Estimates for ideal, clean interfaces

Within surrogate r2SCAN+rVV10, RbI(100) [Fm3̄m] covered by MgAu(100) [Pm3̄m] (remark: this method failed a lab check: work of separation) is found to have a work of separation W_sep of 0.4 J m-2.